Properties predicted by machine learning for real and hypothetical materials (not calculations).

At the ML-HSE06 with spin–orbit coupling level, the GaAsSb (87.5% Sb)/InGaAs (93.75% In) interface, pseudomorphic on GaSb(001) (remark: this method failed a lab check) shows an electron barrier from the first layer into the second of -0.7 eV.

According to ML-r2SCAN meta-GGA, YGa6 on Cd2SeTe(001) has an interface energy of -0.3 J/m².

According to ML-r2SCAN+rVV10, a-Si₀.₆₄₁C₀.₁₄₁N₀.₂₁₉:H (36 at.% H, 2.322 g/cc) (remark: a learned potential made the glass) has a formation energy of -0.2 eV/atom.

According to ML-r2SCAN meta-GGA, BaSnV₂O₈ [P-3] has a hole mass of 4 m_e.